ML-DFT (r2SCAN) gives RhPtTa6 in Pm-3, No. 200 an Im ε_inter at ħω = 1.25 eV of 45.4. ML-r²SCAN+rVV10 predicts that NF3·HF in Cm, No. 8 has a lattice vibrational free energy at 100 K of 114.6 meV per atom. ML-DFT (r2SCAN) gives Zn2LaB2C in I4/mmm, No. 139 an Im ε_inter at ħω = 0.75 eV of 18.0. ML-r²SCAN+U predicts that HfNiCa2O6 in R-3, No. 148 has a m_e*[001] of 0.90 m0. ML-DFT (r2SCAN) gives Ag3Ni2Fe6In2Sc8 in P4/mmm, No. 123 a reflectance at the dip minimum of 45.9 %. ML-HSE06, on the structure from r²SCAN, of the electrons alone, at long wavelengths gives YBiO3 in R3c, No. 161 an optical birefringence of 0.041. ML-DFT (r2SCAN) gives Sn9Ga3V4Ca in Im-3, No. 204 an estimated band gap including spin-orbit coupling of 0.00 eV. ML-DFT (r2SCAN) gives Cu2Fe2O5 in C2/c, No. 15 a compressional wave velocity of 6.60 km/s. ML-DFT (r2SCAN) predicts that CuNi9Y2 in P4/mmm, No. 123 has a C_abs/V of a small sphere in water (700–1350 nm) of 4.17 μm²/μm³. ML-DFT (r2SCAN) predicts that Zr6Sc5Mn3CrTc9 in P4/mmm has a width of the photon-energy range with hyperbolic dispersion of 0.000 eV. ML-DFT (r2SCAN) predicts that Zr28CsSe30 in Pmm2, No. 25 has a cohesive energy per atom of 5.50 eV per atom. ML-DFT (r2SCAN) gives Ba2CaAu18 in Fd-3m a stiffness coefficient c11 of 127 GPa. ML-r²SCAN+rVV10 predicts that GaScAg2S4 in I-4, No. 82 has a cohesive energy per atom of 4.16 eV per atom. ML-r²SCAN shifted to the HSE06 gap predicts that BiIr3TiHf2Sb2 in I-4m2, No. 119 has an energy at which direct absorption first reaches 1 per micrometre of 1.73 eV. ML-DFT (r2SCAN) predicts that Pd3Cu3In2S7 in Cmcm, No. 63 (remark: probably metallic, and in good metals electrons carry most of the heat) has a minimum lattice thermal conductivity κ_min of 0.718 W m⁻¹ K⁻¹. ML-DFT (r2SCAN) predicts that PtHfO4 in P2_12_12, No. 18 has a hydrostatic d coefficient magnitude of 0.00 pC/N.